Estimates for ideal, clean interfaces

Im-3m Ir3Ge7(110) on P63/mmc V2GaC(0001) by estimated r²SCAN+rVV10 → work of separation per unit area 4.1 J m-2
P63/mmc Zr2InN(10-10) on Ibam Ba2ZnAs2(110) by estimated r²SCAN+rVV10 (remark: this method failed a lab check: work of separation) → work of separation per unit area 0.7 J m-2
A15 Cr$_{3}$Si(110)/cubic ZrRh$_{3}$(110) interface by estimated r²SCAN+rVV10 → work of separation per unit area 5.6 J m-2
Pnma Cr3C2(101) on P63/mmc WS2(0001) by estimated r²SCAN+rVV10 (remark: this method failed a lab check: work of separation) → work of separation per unit area 1 J m-2
Fe(110)/ReO$_{3}$(110) (rhenium trioxide structure) stack by estimated r²SCAN+rVV10 (remark: this method has passed no lab check, and failed one on pairs that react) → interface separation energy 1.5 J m-2
orthorhombic TiSi(001)/hexagonal WN(0001) interface by estimated r²SCAN+rVV10 → work of separation per unit area 5.1 J m-2
hexagonal InN(11$\bar{2}$0)/rhombohedral MoS$_{2}$(0001) interface by estimated r²SCAN+rVV10 → work of separation per unit area 0.4 J m-2
P63/mmc GaS(0001) on Cmce Ba2PdF6(100) by estimated r²SCAN+rVV10 → work of separation per unit area 0.2 J m-2
Pb(111)/SiO$_{2}$(101) (α-cristobalite structure) stack by estimated r²SCAN+rVV10 (remark: this method failed a lab check: a work of adhesion's change between two substrates) → interface separation energy 0.2 J m-2
fcc Ac(100)/β-Mo$_{2}$N(001) interface by estimated r²SCAN+rVV10 → work of separation per unit area 2.2 J m-2
Cmcm Pd3Te2(010) on R-3m CaGa2As2(10-14) by estimated r²SCAN+rVV10 (remark: this method failed a lab check: work of separation) → work of separation per unit area 1.3 J m-2
fcc Pb(100)/trigonal Sm$_{2}$O$_{2}$S(0001) interface by estimated r²SCAN+rVV10 (remark: this method failed a lab check: work of separation) → work of separation per unit area 0.5 J m-2
P21/m Pt6Si5(001) on I41/amd ThSiO4(100) by estimated r²SCAN+rVV10 (remark: this method failed a lab check: work of separation) → work of separation per unit area 1.5 J m-2
Fd-3m SrPd2(100) on Pm-3n Mo3Si(100) by estimated r²SCAN+rVV10 → work of separation per unit area 2.9 J m-2
orthorhombic Cs$_{2}$Se$_{3}$(010)/cubic NaBr(100) interface by estimated r²SCAN+rVV10 → work of separation per unit area 0.2 J m-2
tetragonal NbTe$_{4}$(100)/tetragonal WSi$_{2}$(001) interface by estimated r²SCAN+rVV10 → work of separation per unit area 0.9 J m-2
R-3m HgIn(10-14) on Pnma TcP3(100) by estimated r²SCAN+rVV10 (remark: this method failed a lab check: work of separation) → work of separation per unit area 1.4 J m-2
cubic AlAs(110)/orthorhombic NiFe$_{2}$O$_{4}$(100) [spinel (110)] interface by estimated r²SCAN+rVV10 → work of separation per unit area 2 J m-2
Zn(0001)/B-ended TaB$_{2}$(0001) (aluminium diboride structure) stack by estimated r²SCAN+rVV10 (remark: this method has passed no lab check, and failed one on pairs that react) → interface separation energy 1.6 J m-2
C2/m AlNbO4(20-1) on Cmce BaSiN2(010) by estimated r²SCAN+rVV10 → work of separation per unit area 0.8 J m-2
A15 Nb$_{3}$Au(100)/fcc Pt(100) interface by estimated r²SCAN+rVV10 → work of separation per unit area 5.9 J m-2
rhombohedral SrCeN$_{2}$(10$\bar{1}$4)/cubic SrCl$_{2}$(110) interface by estimated r²SCAN+rVV10 → work of separation per unit area 0.7 J m-2
α-ThSiO$_{4}$(110)/4H SiC(10$\bar{1}$0) interface by estimated r²SCAN+rVV10 → work of separation per unit area 1.5 J m-2
bcc Ta(110)/rhombohedral Bi$_{3}$Se$_{4}$(0001) interface by estimated r²SCAN+rVV10 → work of separation per unit area 3.3 J m-2